# ML estimates for known or invented materials

We ran ML-r2SCAN with HSE06 band edges on a Co₂Si/GaAs(110) Schottky contact (remark: this method failed a lab check) and found that its φ_Bn is 0.50 eV. We ran ML-r2SCAN with HSE06 band edges on an Au₃Cu/Si(100) Schottky contact, with Ga segregation (remark: this method failed a lab check) and found that its φ_Bn is 0.64 eV. We ran ML-r2SCAN with HSE06 band edges on a CrSi/Si(111) Schottky contact (remark: this method failed a lab check) and found that its φ_Bn is 0.49 eV. We ran ML-r2SCAN with HSE06 band edges on a PtIn₂/6H-SiC(0001) Schottky contact (remark: this method failed a lab check) and found that its φ_Bn is 1.30 eV. When a Hf₄CuSi₄/InAlAs₂(001) Schottky contact is calculated with ML-r2SCAN with HSE06 band edges (remark: this method failed a lab check), the φ_Bn is 0.54 eV. When a Zr₅Pb₃/H-terminated diamond(100) Schottky contact is calculated with ML-r2SCAN with HSE06 band edges (remark: this method failed a lab check), the φ_Bn is 4.82 eV. We ran ML-r2SCAN with HSE06 band edges on an Y₃Si₅/AlSb(110) Schottky contact (remark: this method failed a lab check) and found that its φ_Bn is 0.83 eV. When a TiNi₃/Si(110) Schottky contact is calculated with ML-r2SCAN with HSE06 band edges (remark: this method failed a lab check), the φ_Bn is 0.50 eV. We ran ML-r2SCAN with HSE06 band edges on ZrVSi on Si(110) (remark: this method failed a lab check) and found that its φ_Bn is 0.35 eV. We ran ML-r2SCAN with HSE06 band edges on a Pt₅Ga₃/Si(111) Schottky contact (remark: this method failed a lab check) and found that its φ_Bn is 0.74 eV. When a V₃Si/GaN(0001̄) Schottky contact is calculated with ML-r2SCAN with HSE06 band edges (remark: this method failed a lab check), the φ_Bn is 0.78 eV. We ran ML-r2SCAN with HSE06 band edges on a LaSe/4H-SiC(0001̄) Schottky contact (remark: this method failed a lab check) and found that its φ_Bn is 2.82 eV. We ran ML-r2SCAN with HSE06 band edges on HfNi2Ga on AlN(0001) (remark: this method failed a lab check) and found that its φ_Bn is 2.44 eV. When a Pd₂B/Ge(100) Schottky contact is calculated with ML-r2SCAN with HSE06 band edges (remark: this method failed a lab check), the φ_Bn is 0.60 eV. We ran ML-r2SCAN with HSE06 band edges on Y2In on InAlAs2(001) (remark: this method failed a lab check) and found that its φ_Bn is 0.14 eV. When Ni5Ga3 on 3C-SiC(001) is calculated with ML-r2SCAN with HSE06 band edges (remark: this method failed a lab check), the φ_Bn is 0.72 eV. When a Ti₂Cu₃/Ga₂AsP(001) Schottky contact is calculated with ML-r2SCAN with HSE06 band edges (remark: this method failed a lab check), the φ_Bn is 0.93 eV. When a TiCu/β-Ga₂O₃(100) Schottky contact is calculated with ML-r2SCAN with HSE06 band edges (remark: this method failed a lab check), the φ_Bn is 0.05 eV. When a VGe₂/AlGaSb₂(110) Schottky contact is calculated with ML-r2SCAN with HSE06 band edges (remark: this method failed a lab check), the φ_Bn is 0.43 eV. When a TiCr₂/InAlP₂(110) Schottky contact is calculated with ML-r2SCAN with HSE06 band edges (remark: this method failed a lab check), the φ_Bn is 0.92 eV. We ran ML-r2SCAN with HSE06 band edges on a PtSn₄/β-Ga₂O₃(2̄01) Schottky contact (remark: this method failed a lab check) and found that its φ_Bn is 0.63 eV. We ran ML-r2SCAN with HSE06 band edges on a ZrRu₂/Si(110) Schottky contact (remark: this method failed a lab check) and found that its φ_Bn is 0.43 eV. We ran ML-r2SCAN with HSE06 band edges on HfIr3 on AlGaN2(000-1) (remark: this method failed a lab check) and found that its φ_Bn is 2.23 eV. We ran ML-r2SCAN with HSE06 band edges on ZrRu2 on ZnTe(001) (remark: this method failed a lab check) and found that its φ_Bn is 1.23 eV.